crystal	method	remark	effective metal work function [eV]
amorphous HfO$_{2}$/crystalline Ir$_{3}$Ni interface, with 4.5 interfacial O atoms per nm²	ML-DFT-r2SCAN	a learned potential made the glass; this method failed a lab check	5.55
amorphous Al$_{2}$O$_{3}$/Pt$_{3}$Pb interface	ML-DFT-r2SCAN	a learned potential made the glass; this method failed a lab check	4.70
crystalline HfWN2 on amorphous Al2O3 with 7 O/nm² between them	ML-DFT-r2SCAN	a learned potential made the glass; this method failed a lab check	5.10
amorphous Al$_{2}$O$_{3}$/crystalline MoWC$_{2}$ interface, with 4.5 interfacial O atoms per nm²	ML-DFT-r2SCAN	a learned potential made the glass; this method failed a lab check	4.64
amorphous ZrO$_{2}$/V$_{3}$Ta interface	ML-DFT-r2SCAN	a learned potential made the glass; this method failed a lab check	3.91
amorphous ZrO$_{2}$/crystalline Zr$_{3}$Mo interface, with 4.5 interfacial O atoms per nm²	ML-DFT-r2SCAN	a learned potential made the glass; this method failed a lab check	3.56
amorphous Al$_{2}$O$_{3}$/crystalline WYN$_{2}$ interface	ML-DFT-r2SCAN	a learned potential made the glass; this method failed a lab check	3.88
amorphous ZrO$_{2}$/crystalline Ni$_{3}$Ag interface	ML-DFT-r2SCAN	a learned potential made the glass; this method failed a lab check	4.39
amorphous ZrO$_{2}$/LaGa interface	ML-DFT-r2SCAN	a learned potential made the glass; this method failed a lab check	3.56
W3Ru on amorphous HfSiO4	ML-DFT-r2SCAN	a learned potential made the glass; this method failed a lab check	4.34
amorphous Al$_{2}$O$_{3}$/Ir$_{3}$Cd interface	ML-DFT-r2SCAN	a learned potential made the glass; this method failed a lab check	4.29
amorphous HfO$_{2}$/W$_{3}$Tc interface	ML-DFT-r2SCAN	a learned potential made the glass; this method failed a lab check	3.91
amorphous ZrO$_{2}$/V$_{3}$Ti interface	ML-DFT-r2SCAN	a learned potential made the glass; this method failed a lab check	3.85
amorphous SiO$_{2}$/Ir$_{3}$Ta interface	ML-DFT-r2SCAN	a learned potential made the glass; this method failed a lab check	4.56
amorphous ZrO$_{2}$/CoSc interface	ML-DFT-r2SCAN	a learned potential made the glass; this method failed a lab check	3.62
Au3Be on amorphous ZrO2	ML-DFT-r2SCAN	a learned potential made the glass; this method failed a lab check	4.21
amorphous HfSiO$_{4}$/largely disordered NbCr interface, with 4.5 interfacial O atoms per nm²	ML-DFT-r2SCAN	a learned potential made the glass; this method failed a lab check	4.24
amorphous Al$_{2}$O$_{3}$/crystalline MoZn interface	ML-DFT-r2SCAN	a learned potential made the glass; this method failed a lab check	4.16
amorphous ZrO$_{2}$/NiW interface	ML-DFT-r2SCAN	a learned potential made the glass; this method failed a lab check	4.20
TcTi on amorphous Al2O3	ML-DFT-r2SCAN	a learned potential made the glass; this method failed a lab check	3.95
largely disordered HfGa on amorphous ZrO2	ML-DFT-r2SCAN	a learned potential made the glass; this method failed a lab check	3.71
amorphous HfO$_{2}$/crystalline LuTc interface	ML-DFT-r2SCAN	a learned potential made the glass; this method failed a lab check	3.50
AuV on amorphous HfO2	ML-DFT-r2SCAN	a learned potential made the glass; this method failed a lab check	4.13
In3Ru on amorphous HfO2	ML-DFT-r2SCAN	a learned potential made the glass; this method failed a lab check	3.92